Estimates, from a fitted model

For each compound: ML-estimated band-gap energy [eV]; ML-estimated static dielectric constant; ML-estimated melting point [kelvins]
CsBiSe3O8, 3.46 17.8 878
Sr₃Ca₂Sn₀.₁₆Si₁.₈₄N₆, 2.86 16.4 1765
Ag2 Ca2 Co1 O2 Se2, 1.58 18.4 1477
Sr₃Sc₀.₀₆TiFe₀.₉₄O₆.₇₆, 2.14 30.9 1949
Cr2 K3 O12 P3, 2.93 6.6 1494
Y₀.₀₁MgSc₁.₉₉S₄, 2.98 13.1 1853
B6 H4 S13 Sr2, 3.62 7.0 730
Fe4TeS3, 0.66 15.6 1374
Cd₀.₃₁Hg₀.₆₉Te, 0.21 17.0 978
Sm0.92La0.08N (Fm-3m), 1.34 59 2497
As1 Ca2 Gd1 O6, 4.72 15.2 1983
Ag1 Ba1 Se3 V1, 0.78 15.0 1307
Te3 Y2, 1.15 16.8 1798
Ce1 O1 Se1, 1.57 18.4 1971
Mn1 S5 Ti2, 0.65 33.8 1379
NaYbSe₁.₉₅Te₀.₀₅, 1.83 12.6 1505
Cu1 Ge1 S4 Ti1, 0.69 38.5 1155
BaLa₁.₂Y₀.₈Ti₃O₁₀, 3.44 79 1921
Gd3 O6 Sm1, 5.16 16.5 2496
WSe₁.₃O₀.₇, 1.40 14.1 1571
Fe₀.₁Ge₄Se₈.₉, 2.08 9.5 881
Rb0.11Cs0.89PbI3, 1.85 17.3 744
K₀.₉Rb₀.₁BiS₂, 1.35 43.8 1114
Fe₁.₉₂B₀.₀₈SiO₄, 3.22 8.8 1601